These calculated values have been blurred a little, so none is exact

approximate HSE06 predicts that a C atom occupying a Si site next to a vacancy on the Si site in 4H-SiC in P63mc (remark: C_Si–v_Si can rearrange into a lower defect; v_Si can rearrange into a lower defect) has a binding energy of the pair in charge state -3 of 0.49 eV.